Estimates, from a fitted model

Columns: ML-estimated volume per atom [Å³]; ML-estimated Young's modulus E [GPa]; ML-estimated incompressibility [GPa]; ML-estimated formation enthalpy [eV/atom]
Ag2 Cs3 O6 Os1 = 21.8 30.3 28.9 -1.18
NaNd0.2Pr0.8Ga4S8 = 22.1 57 44.3 -1.26
BaCuSbF = 22.5 58 54 -1.84
Ba1 H6 N4 O5 = 10.61 23.3 21.5 -0.71
Ag1 H5 N2 O5 Te2 = 11.98 30.0 25.7 -0.54
Tb0.97Pr0.03I3 = 41.6 22.1 16.2 -1.60
Mo1 Nd2 O12 S3 = 13.57 72 55 -2.28
Al3 Cr2 H6 O14 Rb1 = 10.78 81 42.8 -2.02
hexagonal Cs1 F3 Ti1 (P63/mmc, #194) = 17.68 57 40.6 -3.21
monoclinic GaReH15C6Br3 (P21/c, #14) = 12.42 15.1 10.4 -0.24
tetragonal As1 Cr1 Si1 (P4/nmm, #129) = 14.73 194 113 -0.25
SbH8C4N5F4 = 11.05 15.1 10.7 -0.46
strontium gallium sulfide = 23.6 61 40.9 -1.39
Hf1 Mg1 = 22.3 92 66 -0.01
Nd3Mn5V2Sb3O10 = 15.02 120 89 -2.23
Cl4 Cs2 O2 Os1 = 27.9 13.5 10.6 -1.47
Ag3 F12 Fe2 Li3 = 12.26 51 57 -2.32
ordered NaK0.5Rb0.5F3 = 16.26 28.2 27.4 -2.51
H2VC3Cl2O4 = 14.21 24.3 13.6 -1.03
SrTa3ClO9 = 14.52 151 128 -2.96
monoclinic As4 C2 O4 S3 (C2/c, #15) = 19.40 18.7 12.0 -0.57
Hg1 La3 = 32.6 48.4 37.6 -0.30
NaSrNb2O6F (Immm) = 13.77 130 86 -3.05
H5FeSe2C8S3 = 15.38 18.5 13.3 0.11
PtH4C6SeN2F3 = 12.81 15.6 12.0 -0.35
YbMn2 = 18.07 97 67 -0.10
MnH10C4Cl3O = 11.88 17.1 14.9 -0.49
monoclinic B1 N1 O1 Zn1 (P21/c, #14) = 10.75 137 112 -1.54
CuHg2S3 = 21.9 52 60 -0.25
B1 Ge2 Li1 O6 = 10.72 133 87 -2.24
Cr3 Ru1 = 12.63 267 222 0.05
GeS0.6Se0.4 = 21.4 51 38.8 -0.33